KLaO2 (10-14)/AcOCl (001) junction, coincidence cell 2 / ML-r2SCAN+rVV10 with HSE06 band edges / E_c(film) - E_c(substrate): 1.97 eV
B4Er3Ni5Pd8 in P42/nnm, No. 134 / ML-DFT-r2SCAN / Fermi-level density of states: 0.363 per eV per atom
AlBa2CuSe4 in I-42m, No. 121, vacancy on the selenium sublattice / ML-DD-RSH-CAM (remark: further charges may be stable) / charge-state transition level (0/−) under the CBM: 0.43 eV
a-NbTiOx (Nb:Ti = 55:45) / ML-r2SCAN+rVV10 (remark: a learned potential made the glass) / mean number of nearest neighbours around a cation: 5.59
P3Se4Sn8 in C2/m, No. 12 / ML-DFT-r2SCAN / figure of merit ρ_0λ: 26.4 ×10⁻¹⁶ Ω m²
CaO3Se in P21, No. 4 / ML-DFT-r2SCAN / K/μ: 1.83
Mo4Ru3 in P6/mmm, No. 191 / ML-DFT-r2SCAN / C44: 85.7 GPa
CdSi2Y6 in Immm, No. 71 / ML-DFT-r2SCAN / ε′(633 nm): 0.2
LaLuO6V2 in P21, No. 4 / ML-r2SCAN+U / max. atomic moment: 1.49 μB
In2S14SiY6 in P3, No. 143, at T = 300 K / ML-DFT-r2SCAN / wave-like tunneling share of κ_L in percent: 22.4
O5SrThW in C2/c, No. 15, at T = 300 K / ML-DFT-r2SCAN / frequency at 50% cumulative lattice thermal conductivity: 51.6 cm^-1
BF2H5N6O2 in P21/c, No. 14 / ML-r2SCAN+rVV10 shifted to the HSE06 gap / long-wavelength Δn: 0.266
MgV2Rh3Sb3 in Cc / ML-DFT-r2SCAN / unsigned hydrostatic piezo coefficient d_h: 0.63 pC/N
Al3Co3Ga6Lu2 in R-3m, No. 166 / ML-DFT-r2SCAN / E_coh per atom: 3.98 eV/atom
FI5Rb2Zr in I4mm, No. 107 / ML-r2SCAN+rVV10 shifted to the HSE06 gap / index of refraction along c at a wavelength of 589 nm: 2.12
PtRhSnW in F-43m, No. 216 / ML-DFT-r2SCAN / predicted band gap including spin-orbit coupling: 0.00 eV